Within ML-r2SCAN+U, CaCrF5 (C2/c) is found to have an E(VB) − E(VB−1) in the spin channel of the valence-band maximum of 0.093 eV. Within ML-r2SCAN+U, BaCr3(P2O7)2 (P21/c) is found to have an E(VB) − E(VB−1) in the spin channel of the valence-band maximum of 0.000 eV. NaCu(SO4)(OH) (P21/m) was studied in ML-r2SCAN meta-GGA, where its E(VB) − E(VB−1) in the spin channel of the valence-band maximum equals 0.009 eV. Within ML-r2SCAN+U, Ag2SrVO(PO4)2 (Pnma) is found to have an E(VB) − E(VB−1) in the spin channel of the valence-band maximum of 0.000 eV. ZnMn3O7 (R-3) was studied in ML-r2SCAN+U, where its E(VB) − E(VB−1) in the spin channel of the valence-band maximum equals 0.007 eV. Co2(SbO4)(OF) (Pnnm) was studied in ML-r2SCAN+U, where its E(VB) − E(VB−1) in the spin channel of the valence-band maximum equals 0.004 eV. Within ML-r2SCAN meta-GGA, La3MnAlS7 (P63) is found to have an E(VB) − E(VB−1) in the spin channel of the valence-band maximum of 0.000 eV. Within ML-r2SCAN+U, NiMn2SnO6 (P1) is found to have an E(VB) − E(VB−1) in the spin channel of the valence-band maximum of 0.551 eV.